Machine-learning estimates, not calculations

Task: estimate the ML-predicted HSE result for the copper–copper complex (Cu_i–Cu_i) in low quartz (SiO2) (remark: shallow levels aren't counted).
Answer: (2+/0) transition level above the valence band 4.11 eV

Q: What does ML-predicted HSE give for the iron–sulfur complex (Fe_i–S_C) in 4H-SiC?
A: The complex binding energy ((S_C-Fe_i)× formed from S_C× + Fe_i×, positive if bound) is 0.57 eV.

Q: What does ML-estimated HSE give for a pair made of a vanadium interstitial defect and carbon at the gallium position in wurtzite GaN (space group P63mc)?
A: The complex binding energy ((C_Ga-vanadium_i)× formed from C_Ga• + vanadium_i× + e⁻, positive if bound) is 2.49 eV.

Q: What does estimated r²SCAN give for N migration by the interstitial mechanism in InP (space group F-43m) (zinc-blende, charge -1)?
A: The migration barrier is 1.56 eV.

Q: What does ML-HSE give for the vacancy–zinc complex (V_Zr–Zn_Hf) in HfZrO4 (space group Pc) (modeled as an ordered alloy)?
A: The complex binding energy ((Zn_Hf-V_Zr)× formed from Zn_Hf× + V_Zr×, positive if bound) is 1.35 eV.

Q: What does estimated r²SCAN give for interstitial sulfur (S_i) diffusion in monoclinic HfO2 (space group P21/c) (neutral)?
A: The migration barrier is 1.7 eV.

Task: estimate the ML-predicted HSE result for Ta on Al's site next to a vacancy of O in rhombohedral LaAlO3 (space group R-3c).
Answer: complex binding energy ((Ta_Al-V_O)•••• formed from Ta_Al•• + V_O••, positive if bound) -0.56 eV

Task: estimate the ML-predicted r²SCAN result for Pd migration by the interstitial mechanism in ZrO2 (space group P42/nmc) (tetragonal, charge +4).
Answer: migration barrier 2.7 eV

Q: What does estimated HSE give for the scandium–lithium complex (Sc_Al–Li_Al) in α-Al2O3 (space group R-3c)?
A: The complex binding energy (E_F at midgap, positive if bound) is 0.21 eV.

Q: What does ML-HSE give for the oxygen–magnesium complex (O_i–Mg_Zn) in sphalerite (ZnS)?
A: The complex binding energy (neutral pair from neutral constituents, positive if bound) is 0.38 eV.

Q: What does ML-estimated HSE give for Cu on B's site next to F on N's site in h-BN (remark: shallow levels aren't counted)?
A: The donor ionization energy (+/0) is 3.43 eV.

Task: estimate the ML-estimated HSE result for interstitial lanthanum (La_i) diffusion in rutile GeO2 (space group P42/mnm) (+3 charge state).
Answer: migration barrier 1.75 eV

Q: What does surrogate HSE give for the beryllium–barium complex (Be_i–Ba_Si) in beta-Si3N4?
A: The complex binding energy (neutral pair from neutral constituents, positive if bound) is 6.63 eV.

Q: What does ML-estimated HSE give for the antimony–copper complex (Sb_Ge–Cu_Ge) in diamond-cubic Ge?
A: The complex binding energy ((Cu_Ge-Sb_Ge)′′ formed from Cu_Ge′′′ + Sb_Ge•, positive if bound) is 1.04 eV.

Q: What does estimated HSE give for Bi on Si's site next to Pd on Si's site in diamond cubic Si (space group Fd-3m)?
A: The complex binding energy ((Bi_Si-Pd_Si)′ formed from Bi_Si× + Pd_Si′, positive if bound) is 0.79 eV.

Q: What does surrogate HSE give for the fluorine–boron complex (F_i–B_Ca) in alpha-CaF2 (remark: shallow levels aren't counted)?
A: The (+/0) donor level above the valence band is 1.49 eV.